formula; method; remark; unrelaxed work of adhesion [J/m^2]
Os₃Ir electrode on a-HfO₂; ML-DFT (r2SCAN); a learned potential made the glass; 2.17